Every entry in this file is a machine-learned estimate of what the listed functional would return, not a calculated or measured result. Some random noise has been added.

Entry for the 1NN complex of B substituting for Si with S at an interstitial site in hafnon, HfSiO4: surrogate HSE06 pair binding energy (energy of the isolated neutral defects minus that of the neutral pair) = 3.0 eV.
The surrogate HSE06 data give the neutral binding energy (referenced to the two isolated neutral defects, positive if pairing is favoured) for zinc-blende ZnSe containing substitutional Au on the Zn site and the Se monovacancy as nearest neighbours as 3.15 eV.
[surrogate HSE06] The neutral complex binding energy for a single H interstitial and Te on the O sublattice in adjacent positions in the bixbyite Sc2O3 lattice is about -0.1 eV.
In this work, the defect-defect binding energy for the Zr_Sr substitutional defect with the Sr vacancy as its nearest neighbour in tetragonal SrTiO3 (remark: all defects neutral) at the surrogate HSE06 level is about 3.6 eV.
With surrogate HSE06, the defect-pair binding energy for Be at a site normally held by B in the first coordination shell of an interstitial Zn atom in cubic BN (remark: all defects neutral) is 6.93 eV.
Method: surrogate HSE06; property: pairwise binding energy; structure: one Zr atom in an interstitial position adjacent to Cd on the Ga sublattice in GaAs (F-43m) (remark: all defects neutral); value: 2.21 eV.
The entry for the nearest-neighbour pair of a single Cl interstitial and the O_i defect in fluorite CaF2 (remark: all defects neutral) records the surrogate HSE06 binding energy as 2.4 eV.
The surrogate HSE06 binding energy for the nearest-neighbour pair of one C atom in place of a host O atom and vanadium occupying one Ti site in TiO2 (I41/amd) (remark: all defects neutral) is about 3.01 eV.
The surrogate HSE06 complex binding energy (sum of the two neutral formation energies minus that of the neutral pair) for a single Fe interstitial paired with the Ru_i defect at nearest-neighbour distance in α-Al2O3 is -0.75 eV.
Estimated pair binding energy (energy of the isolated neutral defects minus that of the neutral pair) for a single Se vacancy directly beside Mg substituting for W in WSe2 (P63/mmc) (surrogate HSE06): 0.93 eV.
Next is a pair of adjacent defects in Y2O3 (Ia-3) comprising P occupying one O site and F on the O sublattice, where surrogate HSE06 puts the binding energy (energy released when two neutral defects form a neutral pair) at 4.2 eV.
For reference, the surrogate HSE06 complex binding energy (sum of the two neutral formation energies minus that of the neutral pair) for one Ti atom in place of a host Sn atom next to an interstitial Ti atom in rutile SnO2 is 1.32 eV.
In the surrogate HSE06 description of Ge at a site normally held by Al adjacent to a single Hf interstitial in rhombohedral LaAlO3, the pair binding energy (energy of the isolated neutral defects minus that of the neutral pair) is 0.5 eV.
With the surrogate HSE06 functional, the pair stabilization energy (energy saved by combining two neutral defects into a neutral complex) for a single Cl interstitial paired with substitutional Se on the Te site at nearest-neighbour distance in ZnTe (F-43m) works out to 0.59 eV.
With exchange and correlation described by surrogate HSE06, the pairing energy (isolated neutral defects minus neutral pair, positive if bound) for Ge occupying one Ti site and Al at a site normally held by Ti on neighbouring sites in anatase TiO2 is 0.4 eV.
